## Zr₅SeSb₂ (I4/mcm, tetragonal)
ML-r2SCAN meta-GGA results
predicted band gap: 0.00 eV

## In₂CuSi₂Sb₅ (P2₁, monoclinic)
ML-r2SCAN+rVV10 results
predicted band gap: 0.34 eV

## WDyO₄Cl (C2/m, monoclinic)
ML-r2SCAN meta-GGA results
remark: 4f levels left out
predicted band gap: 3.65 eV

## TiTaCN (R3m, rhombohedral)
ML-r2SCAN+rVV10 results
predicted band gap: 0.00 eV

## K₅Cs₂O₂Br₃ (I4/mmm, tetragonal)
ML-r2SCAN+rVV10 results
predicted band gap: 1.31 eV

## GaRbC₉Te₂ (Pmna, orthorhombic)
ML-r2SCAN+rVV10 results
predicted band gap: 0.00 eV

## PdSn₆Mn₆Sc₂ (P6₃mc, hexagonal)
ML-r2SCAN meta-GGA results
predicted band gap: 0.00 eV

## Th₂Ge₃Sb (Amm2, orthorhombic)
ML-r2SCAN meta-GGA results
predicted band gap: 0.00 eV